# Output of a DFT surrogate for known or invented materials (not first-principles results)

With an ML model of a learned potential, we obtain for glassy As₂₉Ge₁₉Si₂₀Se₂₁Te₁₁ a mass density (ρ) of 4.3 g/cm^3.
Calculations on Ca2Pt4ZnGe3 (P-4m2) with ML-r2SCAN yield an estimated bandgap energy of 0.0 eV.
With ML-r2SCAN, we obtain for Zn₃Cu/a-HfO₂ (remark: a learned potential made the glass; this method failed a lab check) an effective work function (EWF) of 3.8 eV.
Calculations on Ca on C's site in Be2C (Fm-3m) with ML-HSE06 (remark: further charges may be stable) yield a (+/0) thermodynamic transition level above the valence band edge of 1.2 eV.
With ML-r²SCAN+rVV10, we obtain for amorphous Hf89Ca6Mg5 oxide (remark: a learned potential made the glass) a Young modulus of 145 GPa.
Calculations on the SiGe (Ge fraction 0.3125)/SiGe (Ge fraction 0.0625) interface (substrate: GaAs(110)) with ML-HSE06 + spin-orbit coupling (remark: this method failed a lab check) yield a valence band offset (Si₀.₆₈₇₅Ge₀.₃₁₂₅ relative to Si₀.₉₃₇₅Ge₀.₀₆₂₅) of 0.1 eV.
With ML-r2SCAN, we obtain for CaGeS₂ (Cmmm) an optical dielectric constant of 10.
Calculations on the (010) surface plane of intermetallic Eu₂Y₇Hf₃Al₃ (P2/m) with ML-r2SCAN yield a r2SCAN-calculated hydrogen adsorption energy ΔE_H of -1.1 eV.
Calculations on ordered Zn₀.₈Cd₀.₂Se (P2₁) with ML-r2SCAN yield an average linear thermal expansivity at T = 300 K of 7 ppm/°C.
Calculations on AsBa₅Se₄ (I4/m) with ML-r²SCAN+rVV10 yield a bulk elastic modulus of 38 GPa.
Calculations on ordered CuTe₀.₈S₀.₂ (R3̄m) with ML-HSE06 yield an estimated bandgap energy of 0.0 eV.
With ML-r²SCAN with HSE06 band edges, we obtain for the tungsten diboride/cadmium telluride (110) interface (remark: this method failed a lab check) an n-type barrier height of 0.0 eV.
With ML-r²SCAN+rVV10 with HSE06 band edges, we obtain for Pm-3m BaSnO3(110) on P63mc GaN(11-20) a valence band offset (BaSnO₃ relative to GaN) of -1.7 eV.
Calculations on intermetallic Y₆Pd₅Pt (Cmmm) with ML-r2SCAN yield a bulk elastic modulus of 101 GPa.
With ML-r²SCAN+rVV10 with HSE06 band edges, we obtain for the Pm3̄m potassium zinc fluoride (100)/Pnma SrGd₂O₄ (001) interface (remark: 4f levels left out) a valence band offset (KZnF₃ relative to SrGd₂O₄) of -2.2 eV.
With ML-r²SCAN+rVV10, we obtain for cesium thallium tungsten sulfide (Cs₃TlW₂S₈) (P3̄m1) an electron band mass of 1.7 mₑ.
With ML-r2SCAN, we obtain for intermetallic Pt₄In₃Al₂ (P3̄m1) a bulk elastic modulus of 144 GPa.
Calculations on thallium actinium sulfide (TlAcS₂) (P4/mmm) with ML-r²SCAN+rVV10 yield an estimated bandgap energy of 1.1 eV.
With ML-r2SCAN, we obtain for ordered Hf₀.₇₅Ti₀.₂₅Ru (Im3̄m) a modulus of rigidity of 110 GPa.
Calculations on Ca2Mg2SnSi (P4mm) with ML-HSE06 yield an optical dielectric constant of 16.
Calculations on AlGe (Cc) with ML-r2SCAN yield a modulus of rigidity of 38 GPa.
Calculations on potassium zirconium lead sulfide (KZr₂PbS₄) (R3̄m) with ML-r2SCAN yield an estimated bandgap energy of 0.0 eV.
Calculations on 1L gallium telluride contacted by palladium (100) with ML-r²SCAN+rVV10 with HSE06 band edges (remark: this method failed a lab check) yield an n-type barrier height of 1.0 eV.
With an ML model of a dielectric-dependent hybrid + spin-orbit coupling, we obtain for the LaGa₀.₇₅Sc₀.₂₅O₃/potassium tantalate interface (substrate: KTaO₃(001)) (remark: this method failed a lab check) a valence band offset (LaGa₀.₇₅Sc₀.₂₅O₃ relative to KTaO₃) of 0.1 eV.
With ML-r²SCAN+rVV10, we obtain for 1L tin diselenide contacted by PtTe a work per unit area to rigidly separate the interface of 0.3 J/m².
Calculations on the C2/m niobium diarsenide (001)/I4̄2d silica (101) contact with ML-r²SCAN+rVV10 with HSE06 band edges (remark: this method failed a lab check) yield an n-type barrier height of 3.0 eV.
With ML-r²SCAN+rVV10, we obtain for a bilayer of Pt₂TlS₃ (remark: this method failed a lab check) a separation work of 0.49 J/m².
Calculations on cobalt iridium platinum selenide (CoIrPt₂Se₁₀) (Pm) with ML-r2SCAN (remark: without LO-TO splitting) yield a highest-frequency Γ mode without LO–TO splitting of 271 cm^-1.
Calculations on MgO₄Se₂ (Fd3̄m) with ML-r²SCAN+U+rVV10, with HSE06's ε∞ yield a static dielectric constant ε0 of 9.
Calculations on glassy 43.9Ta₂O₅-34.5ZrO₂-21.6HfO₂ (mol%) with ML-r²SCAN+rVV10 (remark: a learned potential made the glass) yield a mass density (ρ) of 7.5 g/cm^3.
Calculations on amorphous Si59Al24Mg17 oxide with ML-r2SCAN (remark: a learned potential made the glass) yield an estimated band gap Eg including band-tail states of 4.5 eV.
Calculations on amorphous Zn60Sn15Ga13In12 oxide with ML-r²SCAN+rVV10 (remark: a learned potential made the glass) yield a mass density (ρ) of 6.0 g/cm^3.